Surrogate-model predictions

ML-predicted r²SCAN+rVV10 predicts that a film of orthorhombic Co$_{2}$Si (100) on rhombohedral Pd$_{20}$Te$_{7}$ (11$\bar{2}$0) has an interface separation energy of 3.16 J/m2. ML-predicted r²SCAN+rVV10 predicts that Im-3m Mo(110) on Im-3m Cs(100) has an interface separation energy of 1.08 J/m2.